These notes report only estimates from a machine-learned model of what the named methods would give, not calculations or measurements. Some random noise has been added.

Q: What is the ML-estimated r2SCAN+rVV10 impurity-modified work of separation for the W(110)/rock salt-type TaN(001) junction incorporating 1/4 ML of Zr (remark: this method has passed no lab check, and failed one on pairs that react)? A: 2.2 J/m².
ML-estimated r2SCAN+rVV10 impurity-modified work of separation for Co2Si-type Ni2Si(210) covered first with B at 1/2 monolayer coverage and then with Au(111) (remark: this method has passed no lab check, and failed one on pairs that react): 2.6 J/m2.
Applied to the CuPd(110)-on-α-cristobalite-type SiO2(111) interface carrying 1.1e15 atoms/cm² of Ti (remark: not checked against measurements), ML-estimated r2SCAN gives the separation energy per unit area (after relaxation, impurity kept on the side that minimizes the energy) as 1.93 J/m2.
For reference, the ML-estimated r2SCAN work of separation (relaxed separated slabs minus the joined interface, per unit area, with the impurity on its preferred side) for Ag(111) on Al2O3(0001) (corundum structure) with Cl at 8.0 atoms per nm² where the two meet (remark: not checked against measurements) is about 0.4 J/m².
The ML-estimated r2SCAN result for the interfacial work of separation of the V(110)/Ti5Si3(10-10) (Mn5Si3 structure) stack with Cl at a coverage of 0.58 ML between the layers (remark: not checked against measurements) is 0.1 J/m².
ML-estimated r2SCAN+rVV10 | the W(110)-on-ZrO2(101) (tetragonal zirconia structure) interface carrying an amount of O equivalent to 0.40 ML (remark: this method failed a lab check: a work of adhesion's change between two substrates) | work of separation (relaxed, with the impurity staying on whichever surface gives the lower energy) | 1.3 J/m2
